formula & space group & method & result \\
\hline
CdCl2F8 & C2/c & ML-r2SCAN & E-modulus 21.8 GPa \\
orthorhombic Tb₂OsB₆ & No. 55 & ML-r2SCAN & ρ × λ (worst axis) 132 ×10⁻¹⁶ Ω m² \\
K3Al(PO4)2 & C2/c & ML-r2SCAN+U and HSE06 & frequency of the strongest IR mode 1047 cm⁻¹ \\
monoclinic Ba₃Ac₂UAs₆ & No. 12 & ML-r2SCAN+rVV10 and r2SCAN & e⁻ polaron eff. mass 3.46 m_0 \\
Cu3V2O8 & R-3m & ML-r2SCAN & Weiss constant θ -24 K \\
In₀.₂₅Ga₀.₇₅P₀.₃₇₅Sb₀.₆₂₅/Zn₀.₅Mg₀.₅Se₀.₅Te₀.₅ heterostructure, coherently strained to (001)-oriented InP & - & ML-HSE06+SOC & predicted band gap of Zn₀.₅Mg₀.₅Se₀.₅Te₀.₅ 2.34 eV \\
CaFeGa4O8 & Cm & ML-r2SCAN+U and HSE06 & intensity of the strongest infrared line 1113 km/mol \\
Sr13Pt2 & P-1 & ML-r2SCAN & square root of the mean-square Fermi velocity 3.01 ×10⁵ m/s \\